Learned estimates of DFT results for possibly hypothetical materials.

With ML-r²SCAN, we obtain for Al1 Co1 Tc1 (space group P-3m1, no. 164) a formation enthalpy of -0.31 eV/atom. Calculations on a neutral Br vacancy in RbBa3Se3Br (space group P4/mmm) (Br-rich) with ML-r2SCAN+rVV10 yield a defect formation energy of 4.53 eV. With ML-r²SCAN, we obtain for rhombohedral C3H9In a total (electronic + ionic) dielectric constant of 4.30. With ML-r2SCAN+rVV10, we obtain for Au1 Li2 Sn1(311) surface (space group F-43m, no. 216) a γ_surf of 0.94 J m-2. Calculations on Br1 O1 P1 (space group Pmmn, no. 59) with ML-r2SCAN+U+rVV10 (remark: without LO-TO splitting) yield a highest Γ-point phonon frequency of 943 1/cm. Calculations on the TiW(100) [bcc (100)]/cubic C(100) interface with ML-r2SCAN+rVV10 (remark: this method failed a lab check) yield a work of separation W_sep of 5.55 J m-2. Calculations on F1 H6 Na1 O6 Te1(01-12) surface (space group R3, no. 146) with ML-r2SCAN+rVV10 yield a γ_surf of 0.47 J m-2. With ML-r2SCAN+rVV10, we obtain for the SrNb2O6(011)/CaO(100) interface (remark: this method failed a lab check) a work of separation W_sep of 0.87 J m-2.